Neural-network predictions for real and hypothetical materials:

When P63mc BeO(11-20) on R-3m Ba3Nb2O8(0001), coincidence cell 2 is calculated with ML-r²SCAN+rVV10 (remark: this method failed a lab check), the W_sep is 0.74 J/m2.